These calculated values have been blurred a little, so none is exact.

What does approximate HSE06 hybrid DFT give for the E_CBM - E(0/3-) of Al(Ti)-Mg(Ti) in anatase titanium dioxide (remark: the host may rearrange around Al_Ti–Mg_Ti(0))? about 2.24 eV.
The E_CBM - E(0/2-) for Ge(Y)-Ge(Y) in cubic yttrium oxide (No. 206), according to approximate HSE06 hybrid DFT, is 1.94 eV.
Checked the approximate HSE06 hybrid DFT E_CBM - E(1+/0) for Mg(Al) in alpha-alumina (No. 167) and got 8.04 eV.
Using approximate HSE06 hybrid DFT, we find that the E_CBM - E(1-/2-) for Vac(O)-H(i) in monoclinic hafnium oxide is 0.73 eV.
Going by approximate HSE06 hybrid DFT, the E_CBM - E(0/1-) for C(N)-Mg(Si) in β-silicon nitride (No. 176) (remark: C_N–Mg_Si can rearrange into a lower defect) should be 4.2 eV.
If you need the E_CBM - E(2+/0) for Y(Ca)-H(i) in calcium fluoride (CaF2) (No. 225) (remark: Y_Ca–H_i(+2) is lower with its parts further apart), approximate HSE06 hybrid DFT gives 3.79 eV.
Density functional theory with approximate HSE06 hybrid DFT puts the E_CBM - E(3-/4-) for B(Ge)-N(Ge) in germanium (Ge) at 0.0 eV.
Method: approximate HSE06 hybrid DFT; property: E_CBM - E(3-/4-); structure: Ga(Sb)-Ga(Sb) in gallium antimonide (GaSb) (remark: at or just beyond a band edge in HSE06); value: 0.34 eV.
With approximate HSE06 hybrid DFT, the E_CBM - E(0/1-) for N on O's site next to S on O's site in α-quartz SiO2 (P3221) is 3.64 eV.
Our approximate HSE06 hybrid DFT estimate of the E_CBM - E(2+/1+) for B(Mg)-F(O) in magnesium oxide (MgO) (remark: B_Mg–F_O can rearrange into a lower defect) is about 1.22 eV.
The approximate HSE06 hybrid DFT E_CBM - E(1+/0) for S(Si)-O(i) in silicon (Si) is about 0.8 eV.
The approximate HSE06 hybrid DFT E_CBM - E(2+/1+) for Sb(Sn)-Zn(Sn) in rutile tin dioxide is 2.76 eV.
For reference, the approximate HSE06 hybrid DFT E_CBM - E(0/1-) for Be(In) in c-indium oxide is 1.55 eV.
The approximate HSE06 hybrid DFT value of the E_CBM - E(1-/3-) for In on Hf's site next to Mg on Hf's site in monoclinic HfO2 (P21/c) is 4.21 eV.
Turning to Hf(Y) in cubic yttrium oxide (No. 206), the approximate HSE06 hybrid DFT E_CBM - E(1+/0) amounts to about 0.99 eV.
With approximate HSE06 hybrid DFT, the E_CBM - E(0/1-) for F on O's site next to F on O's site in cubic Sc2O3 (Ia-3) is 0.73 eV.
